- LiNaO2 (P21/m), (100) surface: ML-r²SCAN+U surface energy 0.45 J/m2
- NaCa₂LaS₄ (P2/m, no. 10): ML-GW (G0W0@r²SCAN) estimated band gap 3.77 eV